Surrogate-model predictions for real and hypothetical materials (not simulated directly):

Compound & Space group & Case & Functional & Remark & Result \\
\hline
BaW2(V2O7)2 & C2/c & - & ML-r2SCAN+U & - & average electron effective mass 5 m0 \\
AuGa & P63/mmc & - & ML-PBEsol with spin–orbit coupling & - & ρ(300 K) 12 μΩ cm \\
fcc Cu(100)/tetragonal BaMoO4(001) & - & - & ML-r2SCAN+rVV10 & this method failed a lab check & work of separation 0.7 J/m² \\
Cs1 Te4 & P21/c & - & ML-r2SCAN and r2SCAN+rVV10 & - & static k value 19 \\
Fe19 Nb21 Rh5 & C2221 & - & ML-revTPSS & - & predicted VBM–CBM gap 0.0 eV \\
Co1 Ru3 Y8 Zn8 & P4/mmm & - & ML-r²SCAN & - & intraband plasma frequency 2.9 eV \\
Ca1 Cl5 K2 Na1 & Cmc21 & - & ML-r2SCAN+rVV10 & - & heat of formation -2.4 eV/atom \\
Mo1 O8 Sr1 Ti3 W3 & Amm2 & - & ML-r2SCAN+U & - & intraband plasma frequency 2.6 eV \\
ML SnSe2 supported on Ca2N & - & - & ML-r2SCAN+rVV10 & - & work per unit area to rigidly separate the interface 2.7 J/m² \\
(010)-oriented ordered Dy2Te1.5S1.5 surface & Cm & - & ML-r²SCAN & - & surface energy σ 0.6 J/m² \\
tantalum germanium oxide glass (Ge/(Ta+Ge) = 0.3) & - & - & an ML model of a learned potential & - & mass density 5.6 g/cm³ \\
two-layer VTeS3 slab & - & - & ML-r2SCAN+rVV10 & this method failed a lab check & work of separation 0.35 J/m² \\
(0001)-oriented Ni3 Sr4 Te1 surface & P63/mmc & - & ML-r2SCAN+rVV10 & - & surface energy σ 0.5 J/m² \\
Na1 O6 Si1 Sr1 Ta1 & F-43m & - & ML-r²SCAN & - & ε∞ (r2SCAN) 4.1 \\
BaInO3 & Pm-3m & neutral O vacancy, O-rich & ML-r²SCAN & - & formation enthalpy -0.5 eV \\
rhombohedral InSe(0001) on top of tetragonal BiOF(001) & - & - & ML-r2SCAN+rVV10 with HSE06 band edges & - & Ev(InSe) - Ev(BiOF) 1.8 eV \\
In0.625Al0.375As0.75P0.25–AlAs heterointerface, strained to Si0.21875Ge0.78125 (110) & - & - & ML-HSE06 with spin–orbit coupling & this method failed a lab check & Ev(In0.625Al0.375As0.75P0.25) - Ev(AlAs) 0.5 eV \\
Sr2TaN3 & C2/c & (021) surface & ML-r²SCAN & - & surface energy σ 1.1 J/m² \\
amorphous SiO2/HfO2 gate stack with 75% Tb–25% In oxide dipole layer & - & - & ML-r²SCAN & a learned potential made the glass; this method failed a lab check; the HfO2 is largely crystalline & threshold voltage shift ΔVth -0.34 V \\
Be1 Se3 Zn2 & Cc & Cd_i center, in the growth that favours it most & ML-r2SCAN+rVV10 with HSE06 band edges & further charges may be stable & defect formation energy with EF halfway between the VBM and CBM 3.2 eV \\
Fm-3m NaCl(100) on P21/c As2Se3(010) & - & - & ML-r2SCAN+rVV10 & this method failed a lab check & work of separation 0.2 J/m² \\
largely disordered Ru3Sr electrode on ZrO2 & - & - & ML-r²SCAN & a learned potential made the glass & unrelaxed Wad 3.5 J/m² \\
Er2 K8 Rh1 & P4/mmm & - & ML-r²SCAN & - & heat of formation 0.0 eV/atom \\
Bi2 Ce1 K3 S11 Sc2 & P43 & Pr_K center & an ML model of the study of a defect (r2SCAN+rVV10, against HSE06's band edges, with one trapped carrier's self-interaction removed) & further charges may be stable & defect formation enthalpy at mid-gap EF under the growth conditions most favourable to the defect 1.0 eV \\
As3 Mg2 N1 Rh5 V2 & P3m1 & - & ML-r²SCAN & - & predicted VBM–CBM gap 0.0 eV \\
ordered Hf2FeAs0.5P0.5 & Pm & - & ML-r²SCAN & - & heat of formation -0.7 eV/atom \\
sulvanite-type Cu3TaTe4(110) on top of cubic Si(110) & - & - & ML-r2SCAN+rVV10 with HSE06 band edges & - & Ev(Cu3TaTe4) - Ev(Si) -0.2 eV \\
barium zirconium boron phosphorus oxide glass (Zr/(Ba+Zr+B+P) = 0.25, B/(Ba+Zr+B+P) = 0.22, P/(Ba+Zr+B+P) = 0.09) & - & - & ML-r2SCAN+rVV10 & a learned potential made the glass & formation energy E_f -3.2 eV/atom \\
germanium strontium titanium aluminum oxide glass (Sr/(Ge+Sr+Ti+Al) = 0.27, Ti/(Ge+Sr+Ti+Al) = 0.11, Al/(Ge+Sr+Ti+Al) = 0.1) & - & - & an ML model of a learned potential & - & mass density 3.9 g/cm³ \\
Al1 La3 S7 Zn1 & P63 & Ag_Al center & ML-r2SCAN with HSE06 band edges & further charges may be stable & E(0/−1) - E_VBM 0.9 eV \\
scandium oxychloride (ScOCl) & P4/nmm & In_Sc center & ML-r2SCAN+rVV10 with HSE06 band edges & further charges may be stable & E(0/−1) - E_VBM 4.7 eV \\
LaGa0.75In0.25O3–BaTiO3 heterointerface, strained to SrTiO3 (001) & - & - & an ML model of a dielectric-dependent hybrid with spin–orbit coupling & this method failed a lab check & Ev(LaGa0.75In0.25O3) - Ev(BaTiO3) -0.3 eV \\